Neural-network predictions for known or invented materials:

Calculations on Cu1 In1 Zn2 [I4/mmm] with ML-DFT-r2SCAN yield an electron-phonon resistivity at 300 K of 8.9 μΩ-cm.

Calculations on Cu2 Nb1 [C2/m] with ML-PBEsol+SOC yield an electron-phonon resistivity at 300 K of 16.8 μΩ-cm.